ML-DFT-r2SCAN predicts that the (111) orthorhombic V$_{2}$CoGe surface (Ama2) has a surface formation energy of 2.22 J/m².
ML-r²SCAN+D4 predicts that the (100) surface of Nb7Se2 (I4/mmm) has a surface formation energy of 1.61 J/m².
ML-DFT-r2SCAN gives the (02$\bar{2}$1) rhombohedral Nb$_{12}$SnGe$_{3}$ surface (R$\bar{3}$c) a surface formation energy of 2.06 J/m².
ML-DFT-r2SCAN predicts that the (11-24) surface of TbV2Al (P-3m1) has a surface formation energy of 1.55 J/m².
ML-DFT-r2SCAN gives the (010) orthorhombic Tm$_{3}$Pt$_{3}$Ga$_{8}$ surface (Immm) a surface formation energy of 1.31 J/m².
ML-DFT-r2SCAN gives the ($\bar{1}$11) triclinic GeSiB$_{2}$Lu$_{4}$O$_{13}$ surface (P1) a surface formation energy of 1.22 J/m².
ML-r²SCAN+rVV10 gives the (11$\bar{2}$0) rhombohedral C$_{3}$S$_{3}$F$_{3}$ surface (R$\bar{3}$) a surface formation energy of 0.13 J/m².
ML-DFT-r2SCAN predicts that the (10$\bar{1}$1) trigonal NiPt$_{2}$O$_{6}$ surface (P$\bar{3}$1m) has a surface formation energy of 1.18 J/m².